These calculated values have been blurred a little, so none is exact.

For crystalline VYN2 on amorphous HfSiO4 with 2 O/nm² between them (remark: a learned potential made the glass), the ideal work of separation with unrelaxed surfaces expected from approximate r²SCAN is 2.42 J m⁻².
For the work of separation without relaxation for 1L α-In2Se3 (tetrahedral In down)/TaC(100), the approximate r2SCAN+rVV10 value is about 0.41 J m⁻².
In the case of 1L GeS/Ru(10-10) (remark: the sheet didn't stay whole), the work of separation without relaxation from approximate r2SCAN+rVV10 is 3.4 J m⁻².
Based on approximate r2SCAN+rVV10, the work of separation without relaxation for 1L antimonene/Pt(111) is estimated at about 1.91 J m⁻².
For Pt3Pb on amorphous Al2O3 (remark: a learned potential made the glass), approximate r²SCAN gives the ideal work of separation with unrelaxed surfaces as about 1.02 J m⁻².
Turning to crystalline Ta3Hf on amorphous Al2O3 with 4.5 O/nm² between them (remark: a learned potential made the glass), the approximate r²SCAN ideal work of separation with unrelaxed surfaces amounts to about 2.45 J m⁻².
Method: approximate r²SCAN; property: ideal work of separation with unrelaxed surfaces; structure: the a-SiO2/W3Zr interface (remark: a learned potential made the glass); value: 2.33 J m⁻².
Based on approximate r²SCAN, the ideal work of separation with unrelaxed surfaces for the a-ZrO2/largely disordered LaTi interface, with 7 O/nm² at the interface (remark: a learned potential made the glass) is estimated at 4.29 J m⁻².
Q: What is the approximate r2SCAN+rVV10 work of separation without relaxation for 1L WSi2N4/AuIn2(111)? A: 0.1 J m⁻².
